According to ML-HSE06 + SOC, In0.3125Ga0.6875Sb/Al0.9375Ga0.0625As0.0625Sb0.9375 on GaSb(110) (remark: this method failed a lab check) has a valence band offset E_v(first layer) − E_v(second layer) of 0.58 eV.

According to ML-HSE06 + SOC, the AlxGa1−xAs (x = 0.0625)–AlxGa1−xP (x = 0.1875) heterointerface grown on InP(110) (remark: this method failed a lab check) has a valence band offset E_v(first layer) − E_v(second layer) of 0.31 eV.

According to ML-HSE06 + SOC, the ZnSe–In0.5Al0.125Ga0.375P heterointerface grown on Ge(110) (remark: this method failed a lab check) has a valence band offset E_v(first layer) − E_v(second layer) of -0.41 eV.

According to ML-HSE06 + SOC, the In0.6875Ga0.3125As0.8125P0.1875–InxAl1−xP (x = 0.625) heterointerface grown on In0.25Al0.75As(001) (remark: this method failed a lab check) has a valence band offset E_v(first layer) − E_v(second layer) of 0.66 eV.